crystal & symmetry & system & method & result \\
\hline
CaLi2AlS4 & I-42m & - & ML-r²SCAN & C66 26 GPa \\
ZrSrLi2S4 & I-42m & evaluated at temperature T = 300 K & ML-r²SCAN & off-diagonal contribution to lattice thermal conductivity in percent 10 \\